Values estimated by a neural network for materials that may not exist (not simulated directly)

According to ML-hybrid DFT (HSE06), AcO(BrO3) (P-62c) has an estimated band gap Eg of 4.21 eV.
According to ML-DFT (r2SCAN), BaHgCr2O8 (I222) (at 300 K) has an isotope-pure lattice thermal conductivity (LTC) of 0.98 W/m·K.